These calculated values have been blurred a little, so none is exact

Calculations on the H-P pair (Hᵢ–P(Si)) in zircon (ZrSiO₄) with approximate HSE yield a binding energy (positive if they attract) (between neutral defects) of 2.79 eV.
With approximate HSE, we obtain for the Li-vacancy pair (Liᵢ–V(Hf)) in baddeleyite-type hafnium(IV) oxide (remark: the atom fills the vacancy; v_Hf(-4) may not be converged; some electrons of Li_i(-1) may be the host's own) a binding energy (positive if they attract) (Fermi level at the conduction band's bottom) of 3.32 eV.